Estimates, from a fitted model

For each compound: ML-estimated forbidden gap [eV]; ML-estimated static dielectric constant; ML-estimated Debye temperature [K]; ML-estimated bulk modulus [GPa]; ML-estimated optical dielectric constant
S8V2Zn3 = 1.6, 9.9, 282, 37, 6.3
AsMnNaS4 = 2.0, 9.9, 238, 27, 5.2
LaO6SeTm = 4.8, 13.5, 391, 120, 3.52
As4S7Se4Sn5 = 1.3, 37.3, 210, 31, 11.0
ClCrO2Pb = 1.9, 21.5, 257, 62, 5.1
Ag2Sn0.8Ge0.2Se3 = 0.8, 12.9, 160, 41, 9.4
Cs2MnPdCl6 = 2.0, 7.4, 176, 22, 3.80
Ba4Al2Te2Se5 = 2.4, 11.4, 190, 34, 5.5
Ca2F2O3Ti = 3.5, 20.7, 471, 90, 3.32
Cd0.46Zn0.54S = 2.9, 8.6, 271, 68, 5.1
CeCl6Cs2Li = 3.9, 7.6, 184, 21, 2.60
KN5O9Pb = 3.1, 7.8, 224, 25, 3.11
Gd2In6O11S = 3.0, 15.8, 373, 150, 4.51
Al1.4In0.6BP3O12 = 6.2, 5.5, 518, 54, 2.47
Si0.1TePb0.9 = 0.37, 336, 167, 40, 28.7
BrCa2O3Sc = 5.3, 13.8, 419, 80, 3.74